Task: estimate the ML-r2SCAN with HSE06 band edges result for TiIr3 on top of Si(001) (remark: this method failed a lab check).
Answer: Ec − EF at the interface 0.55 eV